Estimates for ideal, clean interfaces

formula; method; remark; work of separation [J/m²]
BaNb4O6 (001) grown on InTe (110); estimated r2SCAN+rVV10; -; 0.92
Fm-3m Pd(100) on Pa-3 FeS2(100); estimated r2SCAN+rVV10; this method failed a lab check: work of separation; 2.55
CuScS2 (11-20) grown on tetragonal GeO2 (110); estimated r2SCAN+rVV10; -; 1.26
Pm-3n V3Sn(100) on P63/mmc Os(0001); estimated r2SCAN+rVV10; -; 4.67
Cu3TaTe4 (110) grown on NaHF2 (01-12); estimated r2SCAN+rVV10; -; 0.31
Fm-3m Al(111) on P-6m2 LiPd(10-10); estimated r2SCAN+rVV10; -; 3.35
WN (0001) grown on RbDyO2 (10-14); estimated r2SCAN+rVV10; this method failed a lab check: work of separation; 1.72
IrSi (010) grown on Cs2ZrCl6 (111); estimated r2SCAN+rVV10; this method failed a lab check: work of separation; 0.37
Sr2ZnN2 (110) grown on CaWO4 (101); estimated r2SCAN+rVV10; -; 1.23
BaZrO3 (100) grown on PbF2 (111); estimated r2SCAN+rVV10; -; 1.06
Zr2Si (101) grown on TaNi3 (010); estimated r2SCAN+rVV10; -; 4.5
MnPt (001) grown on ZrH2 (101); estimated r2SCAN+rVV10; -; 2.75
Ce (111) bonded to anti-CdI2-type Ta2C (01−11); estimated r2SCAN+rVV10; this method has passed no lab check, and failed one on pairs that react; 3.15
Fm-3m PtSn2(111) on P42/mnm IrO2(100); estimated r2SCAN+rVV10; -; 1.67
IrF3 (0001) grown on hexagonal MoS2 (0001); estimated r2SCAN+rVV10; -; 0.65
Fd-3m LaPt2(111) on Fm-3m PaAs(100); estimated r2SCAN+rVV10; -; 2.36